A fitted model's guesses for known or invented materials

crystal & symmetry & method & bulk modulus [GPa] \\
\hline
Ba3Zr2In12Cu3Au4 & P-6m2 & ML-r2SCAN & 68 \\
Ni2TiO4 (nickel orthotitanate) & Fd-3m, #227 & ML-r2SCAN+U & 198 \\
Y2AlGeMn & Imm2, #44 & ML-r2SCAN & 78 \\
Y3PtZn3 & Imm2, #44 & ML-r2SCAN & 74 \\
Li7Ca2Mg2P3S15 & P-1, #2 & ML-r2SCAN & 36.2 \\
SrAg2SnSe3S & C2/m, #12 & ML-r2SCAN+rVV10 & 43.3 \\
Ti5Si5Ni6Pt4 & R3m, #160 & ML-r2SCAN & 195 \\
MgFeO2 & Fddd, #70 & ML-r2SCAN+U & 168 \\
VIn2FeP2 & R-3, #148 & ML-r2SCAN & 75 \\
Ta6AlBi & Pm, #6 & ML-r2SCAN & 167 \\
La2Ni2O3Se2 & P2221 & ML-r2SCAN & 87 \\
In3Co8Al & P3m1, #156 & ML-r2SCAN & 137 \\
RbBC8 & P-6, #174 & ML-r2SCAN+rVV10 & 104 \\
CaLaAl6GaPd & I4mm & ML-r2SCAN & 77 \\
Ca6PdAu & I4/mmm, #139 & ML-r2SCAN & 27.1 \\
Lu2Sc4WN8 & P-4m2, #115 & ML-r2SCAN & 180 \\
CrTaSe5 & P2_1/m, #11 & ML-r2SCAN+D4 & 37.8 \\
La2PdS3 & Pnma & ML-r2SCAN+rVV10 & 81 \\
SrHfMgSi2Sn2Pt2 & P1, #1 & ML-r2SCAN & 95 \\
HfTi2CrTeO12 & P1, #1 & ML-r2SCAN & 80 \\
ScRhF6 & Fm-3m & ML-r2SCAN & 111 \\
LiTi4Mn3Se & P2/m, #10 & ML-r2SCAN & 66 \\
Sr3CuGeIr2 & P4/nmm, #129 & ML-r2SCAN+rVV10 & 45.0 \\
MgB2O4 (magnesium metaborate) & Pbcn, #60 & ML-r2SCAN+rVV10 & 83 \\